Machine-learning estimates

ML-DFT (r2SCAN) gives C4H14Br4N2Pd [#14] (remark: without LO-TO splitting) an ω_max(Γ) of 3487 1/cm.

ML-hybrid DFT (HSE06) gives Na2Ge12O25 [#1] (remark: without LO-TO splitting) an ω_max(Γ) of 991 1/cm.